Ni1 Pt2 Zr6's ML-estimated melting temperature is 1473 K.

K1 Ni1's ML-estimated melting temperature is 740 K.